- Ag1 C2 In1 Sc4 (P-6m2, #187): ML-r2SCAN meta-GGA maximum plasma energy ħω_p 3.72 eV
- Cr1 Ga3 Ge7 Hf1 Y2 (R3m, #160): ML-r2SCAN meta-GGA maximum plasma energy ħω_p 3.67 eV
- Au4 Ca5 Co2 Hf1 Ti3 (Fddd, #70): ML-r2SCAN meta-GGA maximum plasma energy ħω_p 2.58 eV
- Co5 Fe12 Ir2 Rh19 (Pmmm, #47): ML-r2SCAN meta-GGA maximum plasma energy ħω_p 4.45 eV
- Ag4 Yb2 Zn5 (Fmmm, #69): ML-r2SCAN meta-GGA maximum plasma energy ħω_p 4.60 eV
- Cu4 In8 Mg1 (I4/mmm, #139): ML-r2SCAN meta-GGA maximum plasma energy ħω_p 6.12 eV
- Ce1 Ga4 La1 Mg6 (R-3m, #166): ML-r2SCAN meta-GGA maximum plasma energy ħω_p 2.90 eV
- Ir5 Ni1 Ta6 (Immm, #71): ML-r2SCAN meta-GGA maximum plasma energy ħω_p 6.47 eV
- Cu1 Ir1 Ti2 Y1 (P4/nmm, #129): ML-r2SCAN meta-GGA maximum plasma energy ħω_p 3.56 eV
- Al3 Ba2 In4 Mg1 (P-4m2, #115): ML-r2SCAN meta-GGA maximum plasma energy ħω_p 4.14 eV
- Mo3 Ru1 V4 (Pmmm, #47): ML-r2SCAN meta-GGA maximum plasma energy ħω_p 6.54 eV
- Cd1 P4 Ti2 Zn1 (P4/nmm, #129): ML-r2SCAN meta-GGA maximum plasma energy ħω_p 3.61 eV
- Ga1 Sn1 V2 (P4/mmm, #123): ML-r2SCAN meta-GGA maximum plasma energy ħω_p 3.41 eV
- Al12 Ca10 Y5 (Pm, #6): ML-r2SCAN meta-GGA maximum plasma energy ħω_p 1.96 eV
- Cr4 Fe1 Ge3 (Cmmm, #65): ML-r2SCAN meta-GGA maximum plasma energy ħω_p 2.50 eV
- Nb1 Ru1 Ti4 (C2/m, #12): ML-r2SCAN meta-GGA maximum plasma energy ħω_p 4.01 eV